1. Al1 In1 Sr8 Zn1 in P4/m: ML-DFT (r2SCAN) bulk modulus 19 GPa
2. TaC/SiGe(001) Schottky junction: ML-r²SCAN with HSE06 band edges (remark: this method failed a lab check) Schottky barrier to the conduction band 0.7 eV
3. Cu2 Ir1 Zn6 in P-3m1: ML-DFT (r2SCAN) ω_p 6.2 eV
4. Mn2Au(001) (I4/mmm) deposited on NiO(100) (Fm-3m): ML-r²SCAN+rVV10 (remark: this method failed a lab check) interface separation energy 2.3 J/m2
5. zinc (Zn) in I41/amd, Al at infinite dilution: ML-DFT (r2SCAN) enthalpy of solution from the pure element 0.1 eV
6. Mo solute in Ti at 750 K: ML-DFT (r2SCAN) intergranular segregation free energy -0.4 eV
7. Cr3 S14 Tl4 in C2/c: ML-DFT (r2SCAN) r2SCAN high-frequency relative permittivity 7.9
8. amorphous Si60Zr22B12P6 oxide: ML-r²SCAN+rVV10 (remark: a learned potential made the glass) density 2.8 g cm⁻³
9. Cu2 Hg1 Se1 Si1 Te3 in Cm: ML-DFT (r2SCAN) modulus of rigidity 24 GPa
10. K8Rb9Na3Tl4Cl24 in P-4m2: ML-hybrid DFT (HSE06) estimated electronic band gap 4.4 eV
11. F6 Ga1 In1 V1 in P312, (11-22) surface plane: ML-r²SCAN+U+rVV10 E_surf 0.4 J/m2
12. a-Y0.8Ge0.2O1.6/GaN interface: ML-r²SCAN with hybrid band edges (remark: a learned potential made the glass; this method failed a lab check) electron barrier from GaN into Y0.8Ge0.2O1.6 1.5 eV
13. As10 Er3 Fe5 Ho2 in P2/m, (001) surface plane: ML-DFT (r2SCAN) Cl adsorption energy (r2SCAN) -1.5 eV
14. SrTiO3/BiAlO3 on Sr0.5Pb0.5TiO3(001): an ML model of a dielectric-dependent hybrid+SOC (remark: this method failed a lab check) electron barrier from SrTiO3 into BiAlO3 -0.3 eV
15. Ba1 In3 O5 Sc1 in P1: ML-DFT (r2SCAN) estimated electronic band gap 1.1 eV
16. film of Au(111) on β-NaFeO2-type MgSiN2(100): ML-r²SCAN+rVV10 (remark: this method failed a lab check) work of interfacial separation per unit area 1.5 J/m2